Surrogate-model predictions

Formula	Space group	Method	Result
TcC4H6S4	C2/m	ML-DFT (r2SCAN)	electronic dielectric permittivity εel (r2SCAN meta-GGA) 4.45
B3In2Mg5Mn5O20	R3	ML-hybrid DFT (HSE06)	high-frequency dielectric constant ε∞ 3.94
F6Na3Tl	P2_1/c	ML-DFT (r2SCAN)	electronic dielectric permittivity εel (r2SCAN meta-GGA) 2.17
BaCl2	P213	ML-PBE0	high-frequency dielectric constant ε∞ 2.95
Cu2S5Si2	Cmc2_1	ML-hybrid DFT (HSE06)	high-frequency dielectric constant ε∞ 5.74
FeO7TaY2	Imma	ML-r2SCAN+U and HSE06	high-frequency dielectric constant ε∞ 4.56
ClFSn	I-43m	ML-DFT (r2SCAN)	electronic dielectric permittivity εel (r2SCAN meta-GGA) 3.77
LiInRh4Se8	F-43m	ML-hybrid DFT (HSE06)	high-frequency dielectric constant ε∞ 11.6
Br5Er2I	F222	ML-DFT (r2SCAN)	electronic dielectric permittivity εel (r2SCAN meta-GGA) 3.26
Bi2CsInO6Rb2	C2/c	ML-hybrid DFT (HSE06)	high-frequency dielectric constant ε∞ 3.49
SrPbGeSe4	P212121	ML-DFT (r2SCAN)	electronic dielectric permittivity εel (r2SCAN meta-GGA) 7.51
BaYAuSe3	C2/m	ML-DFT (r2SCAN)	electronic dielectric permittivity εel (r2SCAN meta-GGA) 7.55
PbNi2(NO4)2	P21/c	ML-r2SCAN+U and HSE06	high-frequency dielectric constant ε∞ 3.43
As2KLiSn	C2/m	ML-hybrid DFT (HSE06)	high-frequency dielectric constant ε∞ 7.84
O12Pa3Rb4U	Im-3m	ML-DFT (r2SCAN)	high-frequency dielectric constant ε∞ 4.27
HfO12Pb4Ti3	I4mm	ML-DFT (r2SCAN)	high-frequency dielectric constant ε∞ 5.87
BiO6SbZr	P-31c	ML-r2SCAN and HSE06	high-frequency dielectric constant ε∞ 4.55
H5In3O10Y2	R-3m	ML-r2SCANh	high-frequency dielectric constant ε∞ 3.37
Ca2NbO6Rh	I-42m	ML-hybrid DFT (HSE06)	high-frequency dielectric constant ε∞ 5.36
BaBr2O8SrTc2	P-1	ML-PBE0	high-frequency dielectric constant ε∞ 2.93
O12Rb2TiU3	R-3m	ML-DFT (r2SCAN)	electronic dielectric permittivity εel (r2SCAN meta-GGA) 4.24
KU(BO3)2	R-3	ML-r2SCAN+U and HSE06	high-frequency dielectric constant ε∞ 3.01
As2BaSr2	P-3m1	ML-r2SCAN and r2SCAN+rVV10	high-frequency dielectric constant ε∞ 6.44
Al2LiNaS4	P2/m	ML-DFT (r2SCAN)	electronic dielectric permittivity εel (r2SCAN meta-GGA) 4.93
BaS6Sn4Sr	Cmcm	ML-DFT (r2SCAN)	high-frequency dielectric constant ε∞ 9.0
Ag3F12OS2Ta3	Cc	ML-r2SCANh	high-frequency dielectric constant ε∞ 2.86
O6TeW	Fmmm	ML-DFT (r2SCAN)	electronic dielectric permittivity εel (r2SCAN meta-GGA) 4.99
Na5NbO5	C2/c	ML-hybrid DFT (HSE06)	high-frequency dielectric constant ε∞ 2.73
O6Ru2Sr	P-31m	ML-hybrid DFT (HSE06)	high-frequency dielectric constant ε∞ 5.99
H6Hg2O6Zn	P2_1/c	ML-hybrid DFT (HSE06)	high-frequency dielectric constant ε∞ 3.35
CdMgS2	I-42d	ML-DFT (r2SCAN)	high-frequency dielectric constant ε∞ 4.52
S2Te	Pnnm	ML-hybrid DFT (HSE06)	high-frequency dielectric constant ε∞ 8.3